Estimated by a model fitted to DFT

- h-boron nitride (P63/mmc), carbon–magnesium defect pair (C_B–Mg_B): ML-estimated HSE06 pair binding energy (neutral pair from neutral constituents, positive = bound) 3.73 eV
- TiO2 (titanium dioxide) (I41/amd), diffusion of titanium-site zinc via titanium vacancies, anatase, charge state -4: ML-r2SCAN migration barrier 2.29 eV
- 2H-tungsten diselenide (P63/mmc), lanthanum–selenium defect pair (La_W–Se_i): ML-HSE06 pair binding energy (La_W^{×} + Se_i^{×} ⇌ (La_W–Se_i)^{×}, positive = bound) 0.46 eV
- wurtzite GaN (P63mc), As on N's site next to Sr on Ga's site: ML-estimated HSE06 (remark: shallow levels aren't counted) E(+2/+1) - E_VBM 0.43 eV
- bixbyite In2O3 (Ia-3), Mg on In's site next to Sr on In's site: ML-estimated HSE06 (remark: shallow levels aren't counted) E_CBM - E(-1/-2) 1.1 eV
- theta-alumina, gallium–lithium defect pair (Ga_Al–Li_Al): surrogate HSE06 pair binding energy (neutral pair from neutral constituents, positive = bound) -0.05 eV
- monoclinic HfO2 (P21/c), Nb on Hf's site next to P on Hf's site: surrogate HSE06 (remark: shallow levels aren't counted) acceptor ionization energy (0/-1) 4.06 eV
- 3C-silicon carbide (F-43m), aluminum–lutetium defect pair (Al_C–Lu_Si): ML-HSE06 pair binding energy (Al_C^{•} + Lu_Si′ ⇌ (Al_C–Lu_Si)^{×}, positive = bound) 1.47 eV